These calculated values have been blurred a little, so none is exact

{"formula": "hexagonal gallium nitride", "case": "vacancy-Sc pair (V_Ga–Sc_Ga)", "xc": "approximate HSE06", "remark": "Sc_Ga–v_Ga can rearrange into a lower defect", "trap level E_t − E_v (-2/-3) [eV]": 2.11}
{"formula": "monoclinic hafnia", "case": "Sr-Sc pair (Sr_Hf–Sc_Hf)", "xc": "approximate HSE06", "association energy (n-type limit, E_F = E_c, isolated defects minus complex) [eV]": -0.62}
{"formula": "monoclinic ZrO2", "sg": "P21/c", "case": "Al on Zr's site next to Sr on Zr's site", "xc": "approximate HSE06", "remark": "the host may rearrange around Al_Zr–Sr_Zr(0); the host may rearrange around Sr_Zr(0)", "association energy (neutral pair from neutral constituents, isolated defects minus complex) [eV]": 0.98}
{"formula": "diamond cubic silicon", "case": "C-Ge pair (C_i–Ge_Si)", "xc": "approximate HSE06", "trap level E_t − E_v (+1/0) [eV]": 0.13}